crystal, method, remark, valence-band offset (La₀.₅Y₀.₅Ga₀.₂₅Sc₀.₇₅O₃ minus PbTiO₃) [eV]
La0.5Y0.5Ga0.25Sc0.75O3/PbTiO3 on SrTiO3(001), an ML model of a dielectric-dependent hybrid+SOC, this method failed a lab check, -1.19